## Mg2Ni3Si(10-12) surface in P6_3/mmc
an ML model of the study of adsorption in HSE06 (starting from r2SCAN's structures) results
HSE06-calculated hydrogen adsorption energy ΔE_H: -0.81 eV

## a-Si15.5Sc13.7La7.7O63.1
ML-r2SCAN results
remark: a learned potential made the glass
predicted electronic band gap taking tail states into account: 4.38 eV

## Al3As24Ga7In14 in P2_1
ML-r2SCAN+rVV10 results
remark: without LO-TO splitting
ω_max(Γ): 340 cm^-1

## scandium in titanium at 700 K
ML-r2SCAN results
free energy of solute segregation to grain boundaries: -0.11 eV

## monoclinic Ga2O3(100)/cubic LiI(100) interface
ML-r2SCAN+rVV10 with HSE06 band edges results
valence band offset of Ga2O3 with respect to LiI: -2.45 eV

## a-Si31Y2.5Ta2.1O50.8N13.5
ML-r2SCAN results
remark: a learned potential made the glass
formation energy per atom: -2.50 eV/atom

## Rh(100) contact to 1L-Bi2Se3
ML-r2SCAN+rVV10 with HSE06 band edges results
remark: this method failed a lab check
E_c − E_F at the interface: -0.53 eV

## Ni2O3(111) surface in Fdd2
ML-r2SCAN+U+rVV10 results
surface formation energy: 1.53 J/m²

## AlBiO6Te in P-31c, aluminum-on-tellurium antisite (Al_Te), in the growth regime where the defect forms most readily
ML-r2SCAN with HSE06 band edges results
remark: further charges may be stable
ΔH_f (E_F = E_VBM + E_g/2): 1.68 eV

## Er2AlNi2SbTe3As2 in P-1
ML-r2SCAN results
ε_s: 26.2

## CaBeNb6As4N4 in Amm2, (102) surface
ML-r2SCAN results
workfunction: 4.02 eV

## CsCu4Sb3(110) surface in P4/mmm
ML-r2SCAN results
surface formation energy: 0.35 J/m²

## CaLuO4Pm in I4mm
ML-r2SCAN results
CBM effective mass: 0.61 m₀

## ScHf2WCu2Al3 in Amm2
ML-r2SCAN results
Drude plasma frequency: 2.52 eV

## Zr3ScGe3O8 in P4/mmm
ML-r2SCAN results
elastic shear modulus: 61 GPa

## cubic ZnTe(110) deposited on orthorhombic Sb2Se3(100)
ML-r2SCAN+rVV10 results
remark: this method failed a lab check
work of separation (WoS): 0.21 J/m²